Surrogate-model predictions

estimated r2SCAN+rVV10 predicts that Ti₂GaN(0001) deposited on ThNi₂(0001) has a work of interfacial separation of 4.85 J/m2.

estimated r2SCAN+rVV10 gives Pm-3m YMg(110) on Fm-3m TiN(100) a work of interfacial separation of 1.86 J/m2.

estimated r2SCAN+rVV10 gives Na(110) deposited on Sb(0001) a work of interfacial separation of 0.69 J/m2.

estimated r2SCAN+rVV10 gives Im-3m Mo(110) on R-3 MgTiO3(01-12) (remark: this method failed a lab check: work of separation) a work of interfacial separation of 1.99 J/m2.

estimated r2SCAN+rVV10 predicts that NaHoS₂(0001) deposited on Sr₃Ti₂O₇(001) has a work of interfacial separation of 0.64 J/m2.

estimated r2SCAN+rVV10 gives HfGe₂(021) deposited on RbSmS₂(0001) (remark: this method failed a lab check: work of separation) a work of interfacial separation of 0.31 J/m2.

estimated r2SCAN+rVV10 gives Cu₂ZnGeSe₄(101) deposited on Sr₃As₄(110) a work of interfacial separation of 0.98 J/m2.

estimated r2SCAN+rVV10 predicts that P21/m TaSe3(10-1) on P3121 BaZnO2(10-10) (remark: this method failed a lab check: work of separation) has a work of interfacial separation of 0.41 J/m2.

estimated r2SCAN+rVV10 gives Ba₂Nb₅O₉(001) deposited on LiAlSi(100) (remark: this method failed a lab check: work of separation) a work of interfacial separation of 1.84 J/m2.

estimated r2SCAN+rVV10 predicts that the Sb(0001)–BN(0001) (layered boron nitride type) interface (remark: this method failed its lab check) has a work of separation (WoS) of 0.24 J/m2.

estimated r2SCAN+rVV10 predicts that the Co(0001)–FeB-type TiB(210) interface (remark: this method has passed no lab check, and failed one on pairs that react) has a work of separation (WoS) of 4.61 J/m2.

estimated r2SCAN+rVV10 gives VNi₃(101) deposited on LaBi(100) a work of interfacial separation of 2.5 J/m2.

estimated r2SCAN+rVV10 gives P63/mmc Na3Sb(10-10) on Cmm2 V2MoO8(010) a work of interfacial separation of 1.34 J/m2.

estimated r2SCAN+rVV10 gives Pbam Y4C5(010) on P-3m1 HfSe2(0001) (remark: this method failed a lab check: work of separation) a work of interfacial separation of 1.39 J/m2.

estimated r2SCAN+rVV10 predicts that FeSn(0001) deposited on Be(0001) has a work of interfacial separation of 3.51 J/m2.

estimated r2SCAN+rVV10 gives Hf₂Te(001) deposited on TmMg(100) a work of interfacial separation of 1.87 J/m2.